Cr5Si2Ni9Sb2 (P2/m) / ML-r2SCAN meta-GGA / lowest plasma frequency: 1.48 eV
Y21SiTe8P2Se11 (I-4m2) / ML-r²SCAN+rVV10 / lowest plasma frequency: 1.68 eV
MgPt6Co8 (R-3) / ML-r2SCAN meta-GGA / lowest plasma frequency: 3.97 eV
Hf3Co8Si (Cmcm) / ML-r2SCAN meta-GGA / lowest plasma frequency: 1.90 eV
Sc3Ni8Mn (R3m) / ML-r2SCAN meta-GGA / lowest plasma frequency: 2.71 eV
Pd2Mg (C2/m) / ML-r2SCAN meta-GGA / lowest plasma frequency: 4.72 eV
La6NiSi2 (P-62m) / ML-r2SCAN meta-GGA / lowest plasma frequency: 1.89 eV
Sr2NiPd4As3 (P-4m2) / ML-r2SCAN meta-GGA / lowest plasma frequency: 2.41 eV
La2Mg12Ag7 (P-6) / ML-r2SCAN meta-GGA / lowest plasma frequency: 3.15 eV
Sr2Ni8P (Amm2) / ML-r2SCAN meta-GGA / lowest plasma frequency: 1.93 eV
GaAuZn (Amm2) / ML-r2SCAN meta-GGA / lowest plasma frequency: 6.42 eV
NbGa3B2 (P3m1) / ML-r2SCAN meta-GGA / lowest plasma frequency: 2.95 eV
RhNb3S6 (P6_322) / ML-r2SCAN meta-GGA / lowest plasma frequency: 1.27 eV
Sr6Ca6AgSn6Au (C2) / ML-r2SCAN meta-GGA / lowest plasma frequency: 0.68 eV
ScGa5Pd2Pt2 (P-3m1) / ML-r2SCAN meta-GGA / lowest plasma frequency: 4.01 eV
Mg5GeGa4 (P4/mmm) / ML-r2SCAN meta-GGA / lowest plasma frequency: 7.93 eV